1. cesium azide (CsN3) in #123, (2 1 1)-oriented surface: ML-r2SCAN surface energy per unit area 0.16 J/m2
2. NbFeOsGa in #216: ML-r2SCAN Drude plasma energy ħΩ_p 1.32 eV